Approximate values: calculated results with some random noise added.

If you need the segregation energy (from the interior of Ge) for C in place of Ge or Si at the interface of Ge on Si0.25Ge0.75(001) (1.59×10¹⁴ per cm²) (remark: the alloy is an ordered stand-in), approximate HSE06 gives about -0.1 eV.
The segregation energy (from the interior of AlN) that approximate r2SCAN assigns to a substitutional Sn impurity (Al or Ga site) at the AlN/GaN(0001) interface (0.71×10¹⁴ per cm²) is -0.1 eV.
The table lists the approximate HSE06 segregation energy (from the interior of Si) for F as an interstitial at the interface of Si0.5Ge0.5 on Si(111) (1.95×10¹⁴ per cm²) (remark: the alloy is an ordered stand-in) as 0.0 eV.
With exchange and correlation described by approximate HSE06, the segregation energy (from the interior of AlAs) for Cu as an interstitial at the interface of AlAs on GaAs(001) (1.56×10¹⁴ per cm²) is 0.02 eV.
What does approximate r2SCAN give for the segregation energy (from the interior of GaN) of the In₀.₂₅Ga₀.₇₅N/GaN(0001) heterojunction with an interfacial Cu interstitial (2.85×10¹⁴ per cm²)? -0.4 eV.
With the approximate r2SCAN functional, the segregation energy (from the interior of Si0.5Ge0.5) for Pb in place of Ge or Si at the interface of Si0.5Ge0.5 on Si(111) (0.65×10¹⁴ per cm²) (remark: the alloy is an ordered stand-in) works out to -0.2 eV.
Method: approximate HSE06; property: segregation energy (from the interior of Si0.5Ge0.5); structure: Na as an interstitial at the interface of Si0.5Ge0.5 on Ge(001) (1.55×10¹⁴ per cm²) (remark: the alloy is an ordered stand-in); value: about 0.0 eV.
The approximate HSE06 data give the segregation energy (from the interior of Si) for Bi substituting for Ge or Si at the Si₀.₅Ge₀.₅/Si(110) heterointerface (1.19×10¹⁴ per cm²) (remark: the alloy is an ordered stand-in) as about -0.06 eV.
Approximate r2SCAN puts the segregation energy (from the interior of In0.5Ga0.5As) for Sb replacing As at the interface between In₀.₅Al₀.₅As and the In₀.₅Ga₀.₅As(001) substrate (0.72×10¹⁴ per cm²) at -0.01 eV.
Note that the approximate r2SCAN segregation energy (from the interior of Si) for Cl in an interfacial interstitial site of the Ge-on-Si(110) heterostructure (0.8×10¹⁴ per cm²) (remark: another sort of site lies lower) is about -0.24 eV.
For tin occupying the germanium site at the interface of GaAs grown on (110)-oriented germanium (0.73×10¹⁴ per cm²), the segregation energy (from the interior of Ge) expected from approximate r2SCAN is about -0.1 eV.
When Se replacing As at the interface between AlAs and the GaAs(001) substrate (1.56×10¹⁴ per cm²) is treated with approximate HSE06, the segregation energy (from the interior of GaAs) is -0.11 eV.
For the segregation energy (from the interior of Al0.25Ga0.75N) for the Al₀.₂₅Ga₀.₇₅N/GaN(0001) heterojunction with an interfacial F interstitial (2.85×10¹⁴ per cm²), the approximate r2SCAN value is -0.1 eV.
In the case of O replacing N at the interface between In₀.₂₅Ga₀.₇₅N and the GaN(0001) substrate (2.85×10¹⁴ per cm²), the segregation energy (from the interior of In0.25Ga0.75N) from approximate HSE06 is 0.03 eV.
Approximate r2SCAN | N replacing P at the interface between In₀.₅Al₀.₅P and the In₀.₅Ga₀.₅P(001) substrate (0.78×10¹⁴ per cm²) | segregation energy (from the interior of In0.5Ga0.5P) | about -0.6 eV
Q: What is the approximate r2SCAN segregation energy (from the interior of Si0.5Ge0.5) for Sb substituting for Ge or Si at the Si₀.₅Ge₀.₅/Si(110) heterointerface (0.6×10¹⁴ per cm²) (remark: the alloy is an ordered stand-in)? A: 0.00 eV.
The predicted segregation energy (from the interior of Si) for the Si₀.₅Ge₀.₅/Si(111) interface containing H interstitials (1.95×10¹⁴ per cm²) (remark: the alloy is an ordered stand-in), using approximate HSE06, is 0.05 eV.
Going by approximate r2SCAN, the segregation energy (from the interior of GaAs) for P replacing As at the interface between In₀.₂₅Ga₀.₇₅As and the GaAs(001) substrate (1.56×10¹⁴ per cm²) should be 0.04 eV.
